formula  space group  system  method  remark  result
InxGa1−xP (x = 0.4375)–Si1−xGex (x = 0.6875) heterointerface, strained to Si (001)  -  -  ML-HSE06 + SOC  this method failed a lab check  valence band discontinuity ΔE_v (positive if higher in In0.4375Ga0.5625P) -0.7 eV
Cs4AgLiFe2F12  P-1  -  ML-r²SCAN+U  without LO-TO splitting  highest Γ-point phonon frequency 555 cm⁻¹
SrAu2(SO4)4(100)  Pmna  from the bulk band edges  ML-HSE06 hybrid DFT  -  IP 9.8 eV
CuSe2/Si(001) interface  -  -  ML-r2SCAN meta-GGA  -  interfacial energy σ 0.0 J m⁻²
amorphous La2O3–Bi2O3 (62 mol% La2O3, 38 mol% Bi2O3)  -  -  ML-r²SCAN+rVV10  a learned potential made the glass  material density 7.0 g cm⁻³
KPrW2O8  Pbcn  -  ML-r2SCAN meta-GGA  -  m_h* 4 m0
Ni3Te2PtRh8S6  P-6m2  -  ML-r²SCAN+rVV10  -  enthalpy of formation -0.4 eV atom⁻¹
YRh2/InAs(001) interface  -  -  ML-r2SCAN meta-GGA  -  interfacial energy σ 0.1 J m⁻²
MgPd3Rh  P-3  -  ML-r2SCAN meta-GGA  -  compression modulus 161 GPa
Im-3m Na(110) on Pna21 CdP2(100)  -  -  ML-r²SCAN+rVV10  this method failed a lab check  separation work 0.8 J m⁻²
AlSb–AlAs1−xSbx (x = 0.875) heterointerface, strained to InAs (001)  -  -  ML-HSE06 + SOC  this method failed a lab check  valence band discontinuity ΔE_v (positive if higher in AlSb) 0.1 eV
BaZr4Ti3N10  P21/c  -  ML-HSE06 hybrid DFT  -  estimated bandgap 1.9 eV